Machine-learning estimates, not calculations

P4/mmm TiAl(110) on Pm-3m BaZrO3(110) by surrogate r2SCAN+rVV10 (remark: this method failed a lab check: work of separation) => work of separation 1.56 J/m²
P21/m HfSe3(001) on P2/c InNbO4(110) by surrogate r2SCAN+rVV10 => work of separation 0.43 J/m²
film of cubic LaPt$_2$(110) on cubic Rb$_2$Se(110) by surrogate r2SCAN+rVV10 (remark: this method failed a lab check: work of separation) => work of separation 0.94 J/m²
film of B2 TmTl(110) on rhombohedral B$_6$P(10$\bar{1}$1) by surrogate r2SCAN+rVV10 (remark: this method failed a lab check: work of separation) => work of separation 3 J/m²
film of cubic Ir$_3$Ge$_7$(110) on CrSi2-type TaGe$_2$(10$\bar{1}$0) by surrogate r2SCAN+rVV10 => work of separation 2.71 J/m²
P63/mcm Hf5Si3(10-10) on P63/mmc MoS2(0001) by surrogate r2SCAN+rVV10 (remark: this method failed a lab check: work of separation) => work of separation 2.02 J/m²
film of hexagonal Zr$_3$Al$_3$C$_5$(0001) on B2 SmRh(100) by surrogate r2SCAN+rVV10 => work of separation 3.73 J/m²
NiSb(10-10)/RbLaS2(10-14) interface by surrogate r2SCAN+rVV10 (remark: this method failed a lab check: work of separation) => work of separation 0.43 J/m²
film of hexagonal LaCu$_2$(0001) on orthorhombic GeS(100) by surrogate r2SCAN+rVV10 (remark: this method failed a lab check: work of separation) => work of separation 1.64 J/m²
film of δ-TaNi$_3$(010) on cubic ScSe(100) by surrogate r2SCAN+rVV10 => work of separation 2.56 J/m²
film of rhombohedral Bi$_2$Te$_2$S(0001) on trigonal Te(10$\bar{1}$0) by surrogate r2SCAN+rVV10 => work of separation 0.23 J/m²
film of face-centered cubic Pb(100) on tetragonal PdHg(101) by surrogate r2SCAN+rVV10 => work of separation 1.51 J/m²